All values below are estimates from a machine-learned model of what the named method would give, not calculations or measurements. Some random noise has been added.

The short answer is that the ML-predicted hybrid DFT (HSE06) pair binding energy (energy released on pairing) for neutral pair from neutral constituents for Mg on Si's site next to interstitial Zr in zinc-blende SiGe (F-43m, an ordered alloy) is 1.8 eV.
Modelling a vacancy decorated with three Sn and one Te on adjacent substitutional sites in diamond cubic silicon with ML-predicted hybrid DFT (HSE06), one finds that the total binding energy (neutral cluster relative to all its separate neutral parts, positive if bound) is 5.2 eV.
For reference, the ML-predicted hybrid DFT (HSE06) complex binding energy (neutral pair from neutral constituents, > 0 is attractive) for Ga on Ge's site next to Li on Ge's site in diamond-cubic Ge (Fd-3m) is 0.3 eV.
Method: ML-predicted hybrid DFT (HSE06); property: total neutral-cluster binding energy; structure: a cluster of three S and one P substituted next to a vacancy in α-Ge; value: about 8.0 eV.
For the sequential binding energy (energy with which the preformed neutral cluster holds one further neutral interstitial) of a single nickel interstitial added to a vacancy with four C on neighbouring lattice sites in diamond-cubic Ge (Fd-3m), ML-predicted hybrid DFT (HSE06) yields about 2.2 eV.
With exchange and correlation described by ML-predicted hybrid DFT (HSE06), the binding energy (energy cost of separating the pair) for neutral defects for a manganese–ruthenium defect pair (Mn_i–Ru_Ge) in diamond-cubic germanium is about 1.61 eV.
The ML-predicted hybrid DFT (HSE06) data give the interstitial trapping energy for a vacancy decorated with three Mg on adjacent substitutional sites in Ge after capturing interstitial gold (remark: all defects neutral) as about 3.5 eV.
The entry for a Ba–Ba defect pair (Ba(Ge)–Ba(Si)) in zinc-blende Si0.5Ge0.5 (an ordered alloy) records the ML-predicted hybrid DFT (HSE06) binding energy (positive if they attract) (between neutral defects) as about 2.1 eV.
Estimated binding energy (positive = bound) for neutral defects for a Ru_{i}-Ni_{Si} pair in zinc-blende Si0.5Ge0.5 (F-43m, chemically ordered alloy) (ML-predicted hybrid DFT (HSE06)): about 2.3 eV.
For reference, the ML-predicted hybrid DFT (HSE06) binding energy for neutral defects (> 0 is attractive) for As on Si's site next to Co on Si's site in zinc-blende SiGe (F-43m, an ordered alloy) is about 1.5 eV.
This section concerns Mg on a lattice site paired with Zn on a lattice site in diamond cubic elemental silicon (Fd-3m, No. 227), whose binding energy (positive if they attract) (between neutral defects) in ML-predicted hybrid DFT (HSE06) is 1.40 eV.
ML-predicted hybrid DFT (HSE06) predicts the complex binding energy (isolated defects minus complex) for neutral pair from neutral constituents for a complex of an interstitial scandium atom and ruthenium substituting for silicon in zinc-blende SiGe (modeled as an ordered alloy) to be about 2.1 eV.
In the ML-predicted hybrid DFT (HSE06) description of the Ge–Y complex (Ge_Si–Y_Si) in silicon-I, the pairing energy (positive means attraction) for neutral defects is 0.43 eV.
Density functional theory with ML-predicted hybrid DFT (HSE06) puts the sequential binding energy (energy with which the preformed neutral cluster holds one further neutral interstitial) for the defect in silicon made by adding the Au_i defect to the dopant-decorated vacancy GaV at about 5.4 eV.
